These calculated values have been blurred a little, so none is exact

formula & space group & system & functional & remark & result \\
\hline
ordered Hf$_{0.5}$Zr$_{0.5}$O$_{2}$ & Pc & Mg atom occupying a Hf lattice site neighboring an Y atom occupying a Hf lattice site ($\mathrm{Mg_{Hf}}$–$\mathrm{Y_{Hf}}$), ordered alloy & approximate hybrid DFT (HSE06) & Mg_Hf–Y_Hf can rearrange into a lower defect; the host may rearrange around Mg_Hf(0) & binding energy E$_{b}$ for $\mathrm{Mg_{Hf}}$[0] + $\mathrm{Y_{Hf}}$[-1] ⇌ ($\mathrm{Mg_{Hf}}$–$\mathrm{Y_{Hf}}$)[-1] (positive means attraction) 0.95 eV \\
monoclinic ZrO2 & P21/c & Mg on Zr's site next to Sc on Zr's site & approximate hybrid DFT (HSE06) & the host may rearrange around Mg_Zr–Sc_Zr(0); the host may rearrange around Mg_Zr(+1) & binding energy E$_{b}$ for $\mathrm{Mg_{Zr}}$[+1] + $\mathrm{Sc_{Zr}}$[-1] ⇌ ($\mathrm{Mg_{Zr}}$–$\mathrm{Sc_{Zr}}$)[0] (positive means attraction) 0.93 eV \\
wurtzite GaN & P63mc & As on N's site next to Fe on Ga's site & approximate hybrid DFT (HSE06) & - & binding energy E$_{b}$ for $\mathrm{As_{N}}$[0] + $\mathrm{Fe_{Ga}}$[-1] ⇌ ($\mathrm{As_{N}}$–$\mathrm{Fe_{Ga}}$)[-1] (positive means attraction) 0.57 eV \\
wurtzite AlN & P63mc & Zr on Al's site next to a vacancy of Al & approximate hybrid DFT (HSE06) & v_Al can rearrange into a lower defect & binding energy E$_{b}$ for $\mathrm{Zr_{Al}}$[+1] + $\mathrm{v_{Al}}$[+1] ⇌ ($\mathrm{Zr_{Al}}$–$\mathrm{v_{Al}}$)[+2] (positive means attraction) -0.73 eV \\
sapphire (Al$_{2}$O$_{3}$) & - & Ga atom occupying an Al lattice site neighboring a Zr atom occupying an Al lattice site ($\mathrm{Ga_{Al}}$–$\mathrm{Zr_{Al}}$) & approximate hybrid DFT (HSE06) & - & binding energy E$_{b}$ for neutral defects (positive means attraction) 0.25 eV \\
Si & - & substitutional Au impurity neighboring a substitutional B impurity ($\mathrm{Au_{Si}}$–$\mathrm{B_{Si}}$) & approximate hybrid DFT (HSE06) & - & binding energy E$_{b}$ for $\mathrm{Au_{Si}}$[+1] + $\mathrm{B_{Si}}$[-1] + h⁺ ⇌ ($\mathrm{Au_{Si}}$–$\mathrm{B_{Si}}$)[+1] (positive means attraction) 0.65 eV \\
monoclinic Ga$_{2}$O$_{3}$ & - & C atom occupying an O lattice site neighboring a C atom occupying an O lattice site ($\mathrm{C_{O}}$–$\mathrm{C_{O}}$) & approximate hybrid DFT (HSE06) & C_O–C_O(+4) may not be converged; the host may rearrange around C_O–C_O(+4) & binding energy E$_{b}$ for $\mathrm{C_{O}}$[0] + $\mathrm{C_{O}}$[+4] ⇌ ($\mathrm{C_{O}}$–$\mathrm{C_{O}}$)[+4] (positive means attraction) 2.46 eV \\
InGaZnO$_{4}$ & P2/m & N atom occupying an O lattice site neighboring a Sn atom occupying an In lattice site ($\mathrm{N_{O}}$–$\mathrm{Sn_{In}}$), ordered alloy & approximate hybrid DFT (HSE06) & - & binding energy E$_{b}$ for neutral defects (positive means attraction) 1.66 eV \\